Machine-learning estimates for known or invented materials.

With ML-r²SCAN+rVV10, we obtain for the point defect V_S⁰ in rhombohedral LaNaS2 (R-3m, No. 166) (in the sulfur-rich limit) a defect formation enthalpy ΔHf of 5.13 eV.
Calculations on I in Pt at 550 K with ML-DFT (r2SCAN) yield a ΔG_seg at grain boundaries of -1.04 eV.
Calculations on orthorhombic Au3CuCs4Ge4S16 (Cmmm, No. 65) with ML-DFT (r2SCAN) yield a K0 of 12.4 GPa.
With ML-r²SCAN+rVV10 with HSE06 band edges, we obtain for cubic PrB6(111) deposited on cubic CdTe(100) (remark: this method failed a lab check; 4f levels left out) an n-type Schottky barrier of 0.38 eV.
Calculations on Sr2AgGe (Fm-3m) with ML-DFT (r2SCAN) yield a plasma energy of 3.54 eV.
Calculations on the Mg0.625Zn0.375S/Zn0.3125Hg0.6875S interface, coherently strained to (110)-oriented GaAs with ML-HSE06+SOC (remark: this method failed a lab check) yield a valence band offset of Zn0.375Mg0.625S with respect to Hg0.6875Zn0.3125S of -1.05 eV.
With ML-DFT (r2SCAN), we obtain for hexagonal RhY2As2 (P63mc, No. 186) a modulus of elasticity in shear of 40.5 GPa.
With ML-r²SCAN+U, we obtain for Ni2CoCd3(BeO4)6 (P1) an average electron effective mass of 17.2 m_0.
With ML-hybrid DFT (HSE06), we obtain for the (0001) facet of rhombohedral B4Ti3O12 (R-3, No. 148) (from the bulk band edges) an ionization potential of 9.09 eV.
Calculations on Zr3Au on ZnSe(001) with ML-DFT (r2SCAN) yield an interfacial energy γ of -0.37 J m-2.
With ML-r²SCAN+rVV10 with HSE06 band edges, we obtain for the point defect Bi_Se in orthorhombic RbSiSe4 (P212121, No. 19) (growth conditions most conducive to defect formation) (remark: further charges may be stable) a ΔHf (EF = E_VBM + Eg/2) of 1.53 eV.
With ML-r²SCAN and r²SCAN+rVV10, we obtain for monoclinic GaP11H12C11S (P21/m, No. 11) a low-frequency dielectric constant of 4.93.
Calculations on Hf6InSn (P-6m2) with ML-DFT (r2SCAN) yield a plasma energy of 2.67 eV.
With ML-DFT (r2SCAN), we obtain for the (100) surface of Zr3TiN (Pm-3m) a work function of 3.42 eV.
Calculations on tetragonal TaHfInO6 (P42nm, No. 102) (T/K = 300) with ML-DFT (r2SCAN) yield a kL (no isotope scattering) of 11.4 W/m·K.
With ML-r²SCAN+rVV10, we obtain for the (112) facet of monoclinic V2O5 (C2/m, No. 12) a γ_surf of 0.43 J m-2.
With ML-DFT (r2SCAN), we obtain for the point defect V_N⁰ in orthorhombic WTaNaN4 (Pna21, No. 33) (in the nitrogen-rich limit) a defect formation enthalpy ΔHf of 2.64 eV.
Calculations on the (02-21) facet of trigonal Sn2Mn (P-3m1, No. 164) with ML-r²SCAN+rVV10 yield a work function of 4.25 eV.
Calculations on monoclinic ordered Cd0.5Zn0.5S2 (P21/c, No. 14) with ML-DFT (r2SCAN) yield an ε_inf of 6.55.
With ML-r²SCAN+rVV10, we obtain for Pm-3m SrHg(100) on P63/mmc BN(0001) (remark: this method failed a lab check) a work of separation (WoS) of 0.31 J m-2.
With ML-DFT (r2SCAN), we obtain for X1 phase Y2SiO5 a direction-averaged coefficient of linear thermal expansion (CLTE) at 300 K of 6.8 ppm/°C.
With ML-DFT (r2SCAN), we obtain for the (21-34) facet of rhombohedral GaAc3O6 (R-3, No. 148) (from the bulk band edges) an ionization potential of 4.36 eV.
With ML-DFT (r2SCAN), we obtain for triclinic Cr3Al3BeMg2Se12 (P-1, No. 2) (temperature: 300) a Tr(κL)/3 of the isotopically pure material at 300 K (BTE, r2SCAN functional) of 6.8 W/m·K.
With ML-RPBE, we obtain for the (10-10) surface of Mg2Mn2SnSe6 (P-3) a DFT-RPBE adsorption energy E_ads of H of 0.36 eV.
Calculations on Mg2Sb2N (R-3m) with ML-DFT (r2SCAN) yield a formation enthalpy of -0.40 eV per atom.
Calculations on non-crystalline Si–Ba–O–N (30.8 at.% Si, 13.8 at.% Ba, 15.5 at.% O and 39.9 at.% N) with ML-r²SCAN with HSE06's shift (remark: a learned potential made the glass; this method failed a lab check) yield an estimated optical band gap (Tauc) of 3.91 eV.
Calculations on the (301) facet of tetragonal Pt8Al (I4/mmm, No. 139) with ML-DFT (r2SCAN) yield a work function of 5.49 eV.
With ML-DFT (r2SCAN), we obtain for O on F's site in CaF2 (Fm-3m) (remark: further charges may be stable) a (0/−) charge transition level above the VBM of 4.18 eV.
With ML-r²SCAN+U, we obtain for Fe/Y site exchange in orthorhombic FeYO3 (Pnma, No. 62) (charge: 0) a swap energy ΔE_swap for two nearby atoms of 2.68 eV.
With an ML model of a dielectric-dependent hybrid+SOC, we obtain for the AgSb0.75Ta0.25O3/PbTi0.75Sn0.25O3 interface, coherently strained to (001)-oriented AgNbO3 (remark: this method failed a lab check) a valence band offset of AgTa0.25Sb0.75O3 with respect to PbSn0.25Ti0.75O3 of -0.59 eV.
Calculations on the InAs/Ga0.6875In0.3125Sb interface, coherently strained to (001)-oriented In0.3125Ga0.6875Sb with ML-HSE06+SOC (remark: this method failed a lab check) yield a valence band offset of InAs with respect to In0.3125Ga0.6875Sb of -0.47 eV.
With ML-DFT (r2SCAN), we obtain for monoclinic Ru6Ir3Al2Gd6Sr (P2/m, No. 10) a formation enthalpy of -0.52 eV per atom.